Machine-learning estimates, not calculations

Calculations on a P_i interstitial beside S in place of one P atom in zinc-blende InP with surrogate HSE06 (remark: shallow levels aren't counted) yield a transition level above valence band (+1/0) of 0.52 eV. Calculations on I occupying one O site and a single I atom replacing O side by side in monoclinic HfO2 with ML-predicted HSE06 yield a charge-conserving binding energy for I_O(+3) + I_O(+3) → I_O–I_O(+6) of -0.65 eV.